Estimates for ideal, clean interfaces

crystal	functional	remark	result
P6_3/mmc MoTe2(0001) on a P-3m1 Pd3P2S8(0001) substrate	ML-predicted r2SCAN+rVV10	-	work of interfacial separation 0.16 J m⁻²
Pm-3m Ni3Ge(100) on I4/mcm W2B(001)	ML-predicted r2SCAN+rVV10	-	work of interfacial separation 6.71 J m⁻²
CrB-type YSi(111)–CoAl(110) interface	ML-predicted r2SCAN+rVV10	this method has passed no lab check, and failed one on pairs that react	work of separation (WoS) 2.72 J m⁻²
Al-ended γ-LiAlO2-type LiAlO2(101)–CuPd(110) interface	ML-predicted r2SCAN+rVV10	this method failed a lab check: a work of adhesion's change between two substrates	work of separation (WoS) 1.41 J m⁻²
P6_3/mmc Re(0001) on a P4/mcc TaTe4(100) substrate	ML-predicted r2SCAN+rVV10	-	work of interfacial separation 1.32 J m⁻²
P-3m1 La2O3(01-11) on P-421m BaTe3(100)	ML-predicted r2SCAN+rVV10	-	work of interfacial separation 0.42 J m⁻²
Sr-ended cubic perovskite-type SrVO3(001)–Cu3Au(111) interface	ML-predicted r2SCAN+rVV10	this method has passed no lab check, and failed one on pairs that react	work of separation (WoS) 1.09 J m⁻²
P4/nmm ThOTe(001) on P21/c Pb2O3(10-1)	ML-predicted r2SCAN+rVV10	-	work of interfacial separation 0.33 J m⁻²
Cmcm LaRh(010) on Pm-3m KTaO3(100)	ML-predicted r2SCAN+rVV10	this method failed a lab check: work of separation	work of interfacial separation 0.87 J m⁻²
Im-3m V(100) on an Imm2 Cu2GeTe3(121) substrate	ML-predicted r2SCAN+rVV10	-	work of interfacial separation 3.01 J m⁻²
Pmc21 AlGaN2(010) [wurtzite (10-10)] on Pca21 ZrO2(100)	ML-predicted r2SCAN+rVV10	-	work of interfacial separation 1.77 J m⁻²
antifluorite-type Na2O(110)–La(111) interface	ML-predicted r2SCAN+rVV10	this method failed a lab check: a work of adhesion's change between two substrates	work of separation (WoS) 1.49 J m⁻²
P4/nmm BaHBr(001) on an I-4 BPO4(100) substrate	ML-predicted r2SCAN+rVV10	-	work of interfacial separation 0.24 J m⁻²
Fm-3m Fe3Al(100) on Cmcm Sr2Ta2O7(010)	ML-predicted r2SCAN+rVV10	this method failed a lab check: work of separation	work of interfacial separation 1.38 J m⁻²
I4/mcm Ir3Si(001) on a F-43m ZnTe(110) substrate	ML-predicted r2SCAN+rVV10	this method failed a lab check: work of separation	work of interfacial separation 1.92 J m⁻²
Cmcm NiB(010) on a Pm-3m KTaO3(100) substrate	ML-predicted r2SCAN+rVV10	this method failed a lab check: work of separation	work of interfacial separation 0.4 J m⁻²
Zn(0001) on VN(001) (rock salt structure)	ML-predicted r2SCAN+rVV10	this method has passed no lab check, and failed one on pairs that react	work of separation (WoS) 1.07 J m⁻²
P4/mbm Ta3B2(110) on an Immm Ti3B4(001) substrate	ML-predicted r2SCAN+rVV10	-	work of interfacial separation 4.26 J m⁻²
Fd-3m LaNi2(110) on a Pm-3m Ti3AlC(110) substrate	ML-predicted r2SCAN+rVV10	-	work of interfacial separation 3.83 J m⁻²
Pm-3m ZrRh3(100) on a Pnnm CrB4(101) substrate	ML-predicted r2SCAN+rVV10	-	work of interfacial separation 4.78 J m⁻²
I4/m Ti4O5(101) on a P6_3/mmc V2AlC(0001) substrate	ML-predicted r2SCAN+rVV10	-	work of interfacial separation 3.96 J m⁻²
Fm-3m Co2MnAl(100) on a Fm-3m Pd(110) substrate	ML-predicted r2SCAN+rVV10	-	work of interfacial separation 4.73 J m⁻²
P6_3/mmc PtSb(10-10) on a P6/mmm LaZn5(11-21) substrate	ML-predicted r2SCAN+rVV10	-	work of interfacial separation 1.75 J m⁻²
C2/m Nb2Se(100) on I4/mcm Cr5B3(101)	ML-predicted r2SCAN+rVV10	-	work of interfacial separation 3.48 J m⁻²
P-43m Cu3TaSe4(100) on a C2/m Al2O3(100) substrate	ML-predicted r2SCAN+rVV10	-	work of interfacial separation 0.53 J m⁻²
P4/mmm NbIr(110) on a Pnnm NiSb2(010) substrate	ML-predicted r2SCAN+rVV10	-	work of interfacial separation 2.72 J m⁻²
Fd-3m ZrW2(111) on an Im-3m Fe(110) substrate	ML-predicted r2SCAN+rVV10	-	work of interfacial separation 5.42 J m⁻²
Ccce AuSn4(001) on a P-3m1 MgCl2(0001) substrate	ML-predicted r2SCAN+rVV10	this method failed a lab check: work of separation	work of interfacial separation 0.18 J m⁻²
P2/c ScTaO4(11-1) on an I-42d MgGeP2(101) substrate	ML-predicted r2SCAN+rVV10	-	work of interfacial separation 0.99 J m⁻²
P-4m2 Ga2AsP(100) [zincblende (110)] on Pm-3m SrMnO3(110)	ML-predicted r2SCAN+rVV10	-	work of interfacial separation 1.46 J m⁻²
Pm-3m SrHg(100) on a Pm-3m PaIr3(100) substrate	ML-predicted r2SCAN+rVV10	-	work of interfacial separation 3.21 J m⁻²
Fm-3m ZrC(100) on a Pm-3m SmRh(111) substrate	ML-predicted r2SCAN+rVV10	-	work of interfacial separation 2.77 J m⁻²